Estimated by a model fitted to DFT

According to estimated DFT-HSE06, the complex formed by Ni at an interstitial site and H at an interstitial site (Ni_i–H_i) in zinc-blende gallium arsenide (space group F-43m) has a pair binding energy (H_i^1+ + Ni_i^0 ⇌ (H_i-Ni_i)^1+, energy cost of separating the pair) of 0.39 eV. At the estimated DFT-HSE06 level, the complex formed by Cu at an interstitial site and a C dopant on an As site (Cu_i–C_As) in zinc-blende aluminum arsenide (space group F-43m) shows a pair binding energy (E_F at the CBM, energy cost of separating the pair) of 0.36 eV.